Crystal, Symmetry, Functional, ω_p [eV]
Ca2In, No. 139, ML-DFT (r2SCAN), 4.09
AlCo4Sc2Tl4, No. 63, ML-DFT (r2SCAN), 2.45
AuLa2Ni4P3, No. 12, ML-DFT (r2SCAN), 3.07
Al3B3Co2Ni4, No. 187, ML-DFT (r2SCAN), 3.14
Ba4Sr4Ti3V9, No. 164, ML-DFT (r2SCAN), 1.71
MnMo3Ni2, No. 166, ML-DFT (r2SCAN), 3.15
Sc6AlSn3Ru2C2, P-3, ML-DFT (r2SCAN), 2.79
Mg3RhSn, No. 63, ML-DFT (r2SCAN), 4.34
Ba5Ti2Zn5, C2/m, ML-DFT (r2SCAN), 1.75
GaHf2Ni2, No. 127, ML-DFT (r2SCAN), 4.04
AlCaMo6Pd4V, No. 166, ML-DFT (r2SCAN), 3.14
Ge2YZn2, No. 63, ML-DFT (r2SCAN), 4.99
MoPt6Zn, No. 19, ML-DFT (r2SCAN), 2.84
Eu3Ni2SrTl2, No. 221, ML-DFT (r2SCAN), 2.79
FeGa3Pu2Ru12, No. 65, ML-DFT (r2SCAN), 2.93
Ga3YZr3, No. 12, ML-DFT (r2SCAN), 2.11
RbNi2F6, Fd-3m, ML-r2SCAN+U, 1.48
TmRu3B2, P6/mmm, ML-DFT (r2SCAN), 4.55
Nb2InB, R-3m, ML-DFT (r2SCAN), 3.13
Ru4ScY3, No. 123, ML-DFT (r2SCAN), 6.35
CoGe2Hf2Zn, No. 156, ML-DFT (r2SCAN), 2.14
Cu5ScSn7, No. 44, ML-DFT (r2SCAN), 4.42
Ca3Hf2Pd2, Cmmm, ML-DFT (r2SCAN), 2.86
Bi3Pt6Se10Y3, No. 139, ML-r2SCAN+rVV10, 2.76